Predictions of a model fitted to DFT for materials that may not exist:

We ran ML-r2SCAN+rVV10 on Cs5Cu3O2 [Pbam] and found that its effective mass of a hole (m*_h) is 4.4 m_0.

When glassy Sb15Zn9S69Te7 is calculated with ML-r2SCAN+rVV10 (remark: a learned potential made the glass), the density (d) is 3.42 g/cm^3.

When K10NdBe4GaO12 [P2/m] is calculated with ML-PBE0, the static dielectric constant is 9.3.

We ran ML-r²SCAN on Zr2Ru2Sn [P4/mbm] and found that its predicted bandgap is 0.00 eV.

We ran ML-r2SCAN+rVV10 on bcc W(110)/Ba2CaWO6(001) (remark: this method failed a lab check) and found that its W_sep is 1.86 J/m².

When a lanthanum atom occupying a barium lattice site in baria [P6_3/mmc] is calculated with ML-HSE06 (remark: further charges may be stable), the charge-state transition level (1+/0) referenced to the VBM is 3.82 eV.

We ran ML-r²SCAN on a K contact to BAs(001) and found that its interface energy E_int is -0.30 J/m².

We ran ML-r2SCAN+rVV10 on ZrSb2S7 [Fddd] and found that its compression modulus is 26.7 GPa.

We ran ML-r²SCAN on crystalline AlZr on amorphous ZrO2 with 2 O/nm² between them (remark: a learned potential made the glass; this method failed a lab check) and found that its EWF is 3.61 eV.

When MgIr3 [Pm-3m] is calculated with ML-PBEsol + spin-orbit coupling, the room-temperature resistivity is 22.4 μΩ·cm.

We ran ML-r2SCAN+rVV10 on glassy Si51In49 (remark: a learned potential made the glass) and found that its formation energy relative to the pure elements is 0.18 eV per atom.

We ran ML-r²SCAN on Ac3VS2 [Pmma] and found that its compression modulus is 53 GPa.

We ran ML-HSE06 on RbZn4Sb3O12 [R3] and found that its predicted bandgap is 3.58 eV.

We ran ML-r2SCAN+rVV10 on amorphous Hf86Ti8Al6 oxide (remark: a learned potential made the glass) and found that its density (d) is 8.83 g/cm^3.

We ran ML-r2SCAN+rVV10 on ML HfS2 supported on Rh(111) and found that its unrelaxed interfacial cleavage energy is 1.64 J/m².

When TaRuAs [F-43m] is calculated with ML-r²SCAN, the static dielectric constant is 28.4.